Estimates, from a fitted model

Table. ML-estimated band-gap energy [electron-volts].
Sr0.2Pb0.8Se: 0.69
Fe0.3Pt0.7SO4: 2.43
KC3.88Si0.12SO3F9: 6.28
MgLa2S4: 2.87
CsTb9Hg4Se18: 1.51
Ga2 S1 Si1: 1.84
Ba3 In1 Na3 P4: 1.47
SiC0.95Ge0.05: 2.76
CsSn0.1Ge0.9Br3: 2.36
Al0.1Cd0.94Sb0.06Te0.9: 1.41
Mg0.96Sn0.04O: 6.56
Cl6 Cs2 Mg1: 3.33
Ir0.97C0.03S2: 0.97
Ba3 Li1 O6 Sb1: 4.08
orthorhombic K1 O6 Sc1 Te2 (space group Pnma): 4.09
SrGa2Se4: 2.93
Ag2 Al2 Se6 Si1: 2.72
Na1 Nb3 O12 S2: 3.44
Na2 S3 Si1: 3.76
Ga1 In1 Rb2 S4: 3.32
Zn2.42Cd0.58P2: 1.15
In1.1Ga0.9HgSe4: 1.70
AgGa0.4As0.6Se2: 1.39
Zn0.34Cd0.66S: 2.72
B11 Ca4 F1 O20: 7.67
Cd0.07In0.9Te0.1As0.93: 0.54
Ba0.5Sr0.5S: 3.96
hexagonal Mo0.1W0.9S1.44O0.56 (space group P63/mmc): 1.97
Br3 O6 Pr3 W1: 3.27
Cd1 Cl4 I1 Tl1: 3.02
Sn0.07Ge0.93Te: 0.63
Br6 F3 K3 La2: 5.73